Formula & Symmetry & Functional & Static permittivity \\
\hline
rhombohedral Ge$_{2}$TeS & R3m, no. 160 & ML-r2SCAN and r2SCAN+rVV10 & 18.7 \\
monoclinic Rb$_{2}$VO(P$_{2}$O$_{7}$) & P2$_{1}$/c, no. 14 & ML-r2SCAN+U and HSE06 & 5.82 \\